Values estimated by a neural network for possibly hypothetical materials.

ML-r2SCAN+U predicts that MoV7Sr16O32 (P-1) (remark: without LO-TO splitting) has a highest Γ-point phonon frequency of 767 1/cm. ML-r²SCAN gives Tl3P11 (Cm) (remark: without LO-TO splitting) a highest Γ-point phonon frequency of 490 1/cm. ML-r²SCAN gives ordered LiSi0.5Sn0.5Se2 (Pc) (remark: without LO-TO splitting) a highest Γ-point phonon frequency of 458 1/cm. ML-r2SCAN+rVV10 predicts that ReSc2Te (P6_3/mmc) (remark: without LO-TO splitting) has a highest Γ-point phonon frequency of 277 1/cm. ML-r²SCAN predicts that IrBaP (P2_13) (remark: without LO-TO splitting) has a highest Γ-point phonon frequency of 400 1/cm. ML-r²SCAN gives ThK2F6 (P321) (remark: without LO-TO splitting) a highest Γ-point phonon frequency of 466 1/cm. ML-r²SCAN predicts that Sn3AgZr5 (P-3) (remark: without LO-TO splitting) has a highest Γ-point phonon frequency of 232 1/cm. ML-r²SCAN gives CaPtSbC6 (P-31c) (remark: without LO-TO splitting) a highest Γ-point phonon frequency of 1775 1/cm. ML-r²SCAN gives Pb8Mg3Ca12SrO32 (P2_1/c) (remark: without LO-TO splitting) a highest Γ-point phonon frequency of 624 1/cm. ML-r²SCAN gives CsZnAlF6 (Pnma) (remark: without LO-TO splitting) a highest Γ-point phonon frequency of 675 1/cm. ML-B3LYP predicts that sodium metatantalate (R-3c) (remark: without LO-TO splitting) has a highest Γ-point phonon frequency of 953 1/cm. ML-r2SCANh gives SnGa4O8 (C2/m) (remark: without LO-TO splitting) a highest Γ-point phonon frequency of 799 1/cm. ML-r2SCAN+U predicts that NiFeO(VO4) (Pnma) (remark: without LO-TO splitting) has a highest Γ-point phonon frequency of 941 1/cm. ML-r²SCAN predicts that CuSc3LaPSe9 (P4_2/mnm) (remark: without LO-TO splitting) has a highest Γ-point phonon frequency of 364 1/cm. ML-r²SCAN gives AgNb2La16O31 (P1) (remark: without LO-TO splitting) a highest Γ-point phonon frequency of 675 1/cm. ML-r²SCAN predicts that YCa2SbO6 (Fm-3m) (remark: without LO-TO splitting) has a highest Γ-point phonon frequency of 778 1/cm. ML-r²SCAN gives Si2TeO7 (Pa-3) (remark: without LO-TO splitting) a highest Γ-point phonon frequency of 1151 1/cm. ML-r²SCAN predicts that AgLiO (I4/mmm) (remark: without LO-TO splitting) has a highest Γ-point phonon frequency of 579 1/cm. ML-r2SCANh gives CuErSrSe3 (Cmcm) (remark: without LO-TO splitting) a highest Γ-point phonon frequency of 198 1/cm. ML-r2SCAN+rVV10 gives TaP3H4F16 (P1) (remark: without LO-TO splitting) a highest Γ-point phonon frequency of 2561 1/cm. ML-r2SCAN+rVV10 predicts that In4VLi3Cs6Cl21 (Cc) (remark: without LO-TO splitting) has a highest Γ-point phonon frequency of 364 1/cm. ML-r²SCAN gives RuFeTh2Ca3O12 (Pbcm) (remark: without LO-TO splitting) a highest Γ-point phonon frequency of 772 1/cm. ML-r2SCAN+U predicts that MgV4Fe2Ni2O12 (Cc) (remark: without LO-TO splitting) has a highest Γ-point phonon frequency of 698 1/cm. ML-r2SCAN+U gives tristrontium aluminate (P321) (remark: without LO-TO splitting) a highest Γ-point phonon frequency of 858 1/cm.